According to ML-r²SCAN with HSE06 band edges, Bi vacancy in Bi6ZrO8(PO4)2 (C2) (in the growth that favours it most) (remark: further charges may be stable) has a defect formation energy at mid-gap of 1.90 eV. At the ML-r²SCAN with HSE06 band edges level, an Oᵢ center in MgCO₃ (R-3c) (in the growth that favours it most) (remark: further charges may be stable) shows a defect formation energy at mid-gap of 4.08 eV. At the ML-r²SCAN with HSE06 band edges level, interstitial S in BaZn7Cd8S16 (C2/c) (in the growth that favours it most) (remark: further charges may be stable) shows a defect formation energy at mid-gap of 1.27 eV. At the ML-r²SCAN with HSE06 band edges level, a Vac_O center in CdTi₅Nb₆O₂₆ (P2/m) (in the growth that favours it most) (remark: further charges may be stable) shows a defect formation energy at mid-gap of -1.36 eV. At the ML-r²SCAN+rVV10 with HSE06 band edges level, Fe on In's site in CdInPS (R3m) (in the growth that favours it most) (remark: further charges may be stable) shows a defect formation energy at mid-gap of 1.36 eV. At the ML model of the study of a defect (r²SCAN, against HSE06's band edges, with one trapped carrier's self-interaction removed) level, Ti on Sn's site in SnGe3O8 (Immm) (remark: further charges may be stable) shows a formation energy of the defect with the Fermi level at mid-gap, under growth conditions that favour it of -0.16 eV. According to ML-r²SCAN with HSE06 band edges, a K_Cs center in CsGe (C2/c) (in the growth that favours it most) (remark: further charges may be stable) has a defect formation energy at mid-gap of 0.07 eV. According to an ML model of the study of a defect (r²SCAN+rVV10, against HSE06's band edges), a Vac_S center in Ba₃La₂MnAlS₃₃ (R3c) (remark: further charges may be stable) has a formation energy of the defect with the Fermi level at mid-gap, under growth conditions that favour it of 0.28 eV. According to ML-r²SCAN with HSE06 band edges, a Si_Na center in Na₂S (Fm-3m) (in the growth that favours it most) (remark: further charges may be stable) has a defect formation energy at mid-gap of 1.11 eV. At the ML-r²SCAN with HSE06 band edges level, a N_O center in CaSi₄O₉ (C2) (in the growth that favours it most) (remark: further charges may be stable) shows a defect formation energy at mid-gap of 1.50 eV. According to an ML model of the study of a defect (r²SCAN, against HSE06's band edges), an Inᵢ center in GeSi₃ (P-4m2) (remark: further charges may be stable) has a formation energy of the defect with the Fermi level at mid-gap, under growth conditions that favour it of 3.78 eV. According to ML-r²SCAN+rVV10 with HSE06 band edges, a Fᵢ center in Mg₃HgSe₄ (P-43m) (in the growth that favours it most) (remark: further charges may be stable) has a defect formation energy at mid-gap of 1.37 eV. At the ML-r²SCAN with HSE06 band edges level, a Pr_Cd center in Cu₂CdGeS₄ (Pmn2₁) (in the growth that favours it most) (remark: further charges may be stable) shows a defect formation energy at mid-gap of 1.30 eV. According to ML-r²SCAN with HSE06 band edges, a Vac_Te center in SrTa₂TeO₉ (P2₁) (in the growth that favours it most) (remark: further charges may be stable) has a defect formation energy at mid-gap of 6.93 eV. According to ML-r²SCAN with HSE06 band edges, a Vac_Si center in GaSiS₃ (P1) (in the growth that favours it most) (remark: further charges may be stable) has a defect formation energy at mid-gap of 1.78 eV. According to ML-r²SCAN with HSE06 band edges, interstitial W in Sc2W3O12 (Pbcn) (in the growth that favours it most) (remark: further charges may be stable) has a defect formation energy at mid-gap of 4.00 eV. At the ML model of the study of a defect (r²SCAN+rVV10, against HSE06's band edges, with one trapped carrier's self-interaction removed) level, a Zn_In center in In₂SrI₈ (C2/m) (remark: further charges may be stable) shows a formation energy of the defect with the Fermi level at mid-gap, under growth conditions that favour it of 0.61 eV. At the ML-r²SCAN+rVV10 with HSE06 band edges level, As vacancy in ZnCdGe2As4 (I-4) (in the growth that favours it most) (remark: further charges may be stable) shows a defect formation energy at mid-gap of 1.72 eV. According to an ML model of the study of a defect (r²SCAN, against HSE06's band edges), a F_Se center in MgBe₃Se₄ (P-4m2) (remark: further charges may be stable) has a formation energy of the defect with the Fermi level at mid-gap, under growth conditions that favour it of 1.47 eV. According to ML-r²SCAN with HSE06 band edges, a N_O center in Ba₂TiSi₂O₈ (P4bm) (in the growth that favours it most) (remark: further charges may be stable) has a defect formation energy at mid-gap of 1.76 eV. According to ML-r²SCAN+rVV10 with HSE06 band edges, a Hᵢ center in TlRe₃Se₄Cl₂ (P-1) (in the growth that favours it most) (remark: further charges may be stable) has a defect formation energy at mid-gap of 1.61 eV. According to ML-r²SCAN with HSE06 band edges, a Vac_B center in AcGeBO₅ (P3₁21) (in the growth that favours it most) (remark: further charges may be stable) has a defect formation energy at mid-gap of 2.84 eV. According to ML-r²SCAN with HSE06 band edges, a Ni_Cu center in In₂Cu₂AgPS₇ (Cmc2₁) (in the growth that favours it most) (remark: further charges may be stable) has a defect formation energy at mid-gap of 0.65 eV. At the ML-r²SCAN with HSE06 band edges level, a Fᵢ center in CaTiF₆ (R-3m) (in the growth that favours it most) (remark: further charges may be stable) shows a defect formation energy at mid-gap of 0.96 eV. At the ML model of the study of a defect (r²SCAN, against HSE06's band edges) level, a Hᵢ center in MgHfWN₄ (P4₁22) (remark: further charges may be stable) shows a formation energy of the defect with the Fermi level at mid-gap, under growth conditions that favour it of 0.34 eV. At the ML-r²SCAN with HSE06 band edges level, a S_Te center in K₂GeTe₄ (P2₁/c) (in the growth that favours it most) (remark: further charges may be stable) shows a defect formation energy at mid-gap of 0.07 eV. According to ML-r²SCAN with HSE06 band edges, Mg on Cu's site in CuYS2 (P3m1) (in the growth that favours it most) (remark: further charges may be stable) has a defect formation energy at mid-gap of 0.91 eV. According to ML-r²SCAN with HSE06 band edges, interstitial vanadium in CrVO₄ (Cmcm) (in the growth that favours it most) (remark: further charges may be stable) has a defect formation energy at mid-gap of 1.99 eV. According to ML-r²SCAN with HSE06 band edges, a Hᵢ center in HgFe₇S₈ (F-43m) (in the growth that favours it most) (remark: further charges may be stable) has a defect formation energy at mid-gap of 1.39 eV. At the ML-r²SCAN with HSE06 band edges level, interstitial Cl in Ca3Cu2Zn2As4 (P-3m1) (in the growth that favours it most) (remark: further charges may be stable) shows a defect formation energy at mid-gap of 2.37 eV. At the ML model of the study of a defect (r²SCAN, against HSE06's band edges) level, a Hᵢ center in LaTaO₄ (P2₁/c) (remark: further charges may be stable) shows a formation energy of the defect with the Fermi level at mid-gap, under growth conditions that favour it of 0.13 eV. At the ML-r²SCAN with HSE06 band edges level, P on O's site in Ho3SbO3 (C2/m) (in the growth that favours it most) (remark: further charges may be stable) shows a defect formation energy at mid-gap of 0.98 eV.